These notes report only estimates from a machine-learned model of what the named methods would give, not calculations or measurements. Some random noise has been added.

ML-r2SCAN | the potassium(110)/B-terminated ditantalum boride (001) (CuAl2 structure) stack with 6.7 atoms/nm² of boron between the layers (remark: not checked against measurements) | separation energy per unit area (after relaxation, impurity kept on the side that minimizes the energy) | 1.4 J m-2
Modelling the tungsten(110)-on-C-terminated ditungsten carbide (110) (ζ-Fe2N structure) interface carrying nitrogen at an areal density of 4.4 nm^-2 (remark: this method has passed no lab check, and failed one on pairs that react) with ML-r2SCAN+rVV10, one finds that the work of separation (relaxed separated slabs minus the joined interface, per unit area, with the impurity on its preferred side) is 3.3 J m-2.
ML-r2SCAN | a film of indium(101) on pentatitanium trisilicide (10$\bar{1}$0) (Mn5Si3 structure) with 12.3 atoms of boron per square nanometre at the interface (remark: not checked against measurements) | relaxed adhesion energy (work per area to split the interface, minimized over which surface keeps the impurity) | about 0.9 J m-2
Modelling tungsten(110) on Ta-terminated tantalum nitride (10$\bar{1}$2) (tungsten carbide structure) with 5.8 atoms of sulfur per square nanometre where the two meet (remark: this method has passed no lab check, and failed one on pairs that react) with ML-r2SCAN+rVV10, one finds that the work of separation is 3.17 J m-2.
